Estimated by a model fitted to DFT

ML-predicted HSE06 gives a complex of a single Ti atom replacing Ge and N substituting for O at nearest-neighbour separation in α-quartz GeO2 (remark: shallow levels aren't counted) a ε(+1/0) measured down from the conduction band edge of 3.74 eV.